Surrogate-model predictions

Calculations on Im-3m Ta(110) on C2/m TaTe2(20-1) with estimated r2SCAN+rVV10 yield a work of interfacial separation of 1.86 J m⁻².
With estimated r2SCAN+rVV10, we obtain for hexagonal niobium nitride (10-10)/tetragonal tungsten monoboride (112) a work of interfacial separation of 2.57 J m⁻².
Calculations on cubic HoTl(111)/monoclinic tantalum diantimonide (10-1) with estimated r2SCAN+rVV10 yield a work of interfacial separation of 2 J m⁻².
With estimated r2SCAN+rVV10, we obtain for cubic LaPb3(111)/trigonal hafnium disulfide (0001) (remark: this method failed a lab check: work of separation) a work of interfacial separation of 0.61 J m⁻².